Estimates from a network trained on simulations for known or invented materials (not simulated directly).

Calculations on tungsten containing dissolved iron at 900 kelvin with ML-r²SCAN yield a free energy of segregation to grain boundaries of -0.88 eV. Calculations on Ta$_{2}$Se/ML TiS$_{3}$ with ML-r2SCAN+rVV10 with HSE06 band edges (remark: this method failed a lab check) yield an electron barrier of 0.23 eV. With ML-r2SCAN+rVV10, we obtain for amorphous Hf57C43 oxynitride with 35% N (remark: a learned potential made the glass) a formation energy of -2.46 eV/atom. With ML-r²SCAN, we obtain for the (10-10) surface of SrBiTaO6 [P-31c] an ionization energy of 6.45 eV. With ML-r²SCAN, we obtain for the BaLi$_{4}$P$_{2}$ (0001) surface [R$\bar{3}$m] an ionization energy of 3.00 eV. Calculations on the (100) surface of Ba2Au4Ge3N4 [Ccce] with ML-r²SCAN yield an ionization energy of 4.13 eV. With ML-HSE, we obtain for As on S's site in CdS [F-43m] (remark: further charges may be stable) a transition level above valence band (+1/0) of 0.56 eV. Calculations on the vanadium monoxide (110) surface [P2/c] (from the bulk band edges) with ML-HSE yield an ionization energy of 3.09 eV. Calculations on the interface of β-Al$_{0.25}$In$_{0.5}$Ga$_{1.25}$O$_{3}$ with β-Al$_{1.5}$In$_{0.25}$Ga$_{0.25}$O$_{3}$ (substrate: β-Ga$_{2}$O$_{3}$(001)) with an ML model of a dielectric-dependent hybrid with spin–orbit coupling (remark: this method failed a lab check) yield a hole barrier from the first layer into the second of 0.48 eV. With ML-r2SCAN+rVV10, we obtain for the In$_{2}$SnSr$_{5}$ (100) surface [I4/mcm] a surface energy of 0.64 J/m². Calculations on BaGdAuSe3 [Cmcm] with ML-DD-RSH-CAM with spin-orbit coupling yield an estimated band gap of 2.23 eV. Calculations on a Li substitutional on Ca (Li$_{\mathrm{Ca}}$) in calcium tungstate [I4$_{1}$/a] with ML-HSE (remark: further charges may be stable) yield a transition level above valence band (0/-1) of 0.70 eV. With ML-r²SCAN, we obtain for C15 Be$_{2}$Ta a shear modulus of 130 GPa. With ML-HSE06 with spin–orbit coupling, we obtain for In0.3125Ga0.6875As0.75P0.25/Hg0.125Zn0.875Se0.3125Te0.6875 on GaAs(001) (remark: this method failed a lab check) a hole barrier from the first layer into the second of -0.22 eV. Calculations on the CaMo$_{16}$O$_{44}$ (25$\bar{7}$0) surface [R$\bar{3}$] with ML-RPBE yield an adsorption energy of H by RPBE of -0.41 eV. With ML-HSE, we obtain for O$_{7}$S$_{3}$Sc$_{4}$Sn$_{2}$ [I4$_{1}$/amd] an electronic permittivity of 4.97. Calculations on the interface of GaSb with In$_{0.0625}$Al$_{0.25}$Ga$_{0.6875}$Sb (substrate: GaSb(001)) with ML-HSE06 with spin–orbit coupling (remark: this method failed a lab check) yield a hole barrier from the first layer into the second of 0.09 eV. With ML-r2SCAN+rVV10, we obtain for amorphous Zn67Si18Sn15 oxide (remark: a learned potential made the glass) a formation energy of -1.92 eV/atom. Calculations on amorphous Si15Ga5Te59Se21 with ML-r2SCAN with HSE06's shift (remark: a learned potential made the glass; this method failed a lab check) yield an estimated Tauc gap of 0.82 eV. With ML-GGA-PBEsol, we obtain for Ba$_{3}$OZr [Pm$\bar{3}$m] a shear modulus of 16.6 GPa. Calculations on amorphous B$_{0.6}$Mg$_{0.21}$Al$_{0.19}$O$_{1.4}$ with ML-r²SCAN (remark: a learned potential made the glass) yield a static dielectric constant of 5.63. With ML-r²SCAN, we obtain for GeO$_{6}$ScTa [P4$_{2}$nm] a static dielectric constant of 24.0. With ML-r2SCANh, we obtain for a neutral vacancy on the O sublattice (V$_{\mathrm{O}}$) in Hf$_{3}$O$_{13}$Pb$_{4}$Se [Pbcn] (O-rich conditions) a formation energy of 2.03 eV. Calculations on amorphous silicon magnesium oxynitride (Si$_{0.85}$Mg$_{0.15}$O$_{0.569}$N$_{0.854}$) with ML-r2SCAN+rVV10 (remark: a learned potential made the glass) yield a formation energy of -1.77 eV/atom.